Surrogate-model predictions

compound  symmetry  system  functional  remark  result
zinc-blende SiGe  -  complex formed by substitutional Be on the Si site and an O interstitial, alloy with ordered site occupancy  ML-predicted HSE06  shallow levels aren't counted  trap depth E_c − E_t (2−/0) 1.04 eV
zinc-blende cadmium(II) telluride  F-43m  complex formed by substitutional Ga on the Te site and substitutional Mg on the Cd site  ML-estimated HSE06  -  binding energy E_b ((Ga_Te–Mg_Cd)^• from Ga_Te^• + Mg_Cd^×, energy cost of separating the pair) 0.23 eV
zinc-blende ZnSe  F-43m  complex formed by substitutional Li on the Zn site and substitutional Sb on the Zn site  surrogate HSE06  -  binding energy E_b (neutral defects, energy cost of separating the pair) 2.41 eV
corundum (aluminium oxide)  -  complex formed by substitutional Y on the Al site and a Fe interstitial  estimated HSE06  shallow levels aren't counted  trap level E_t − E_v (+/2+) 3.15 eV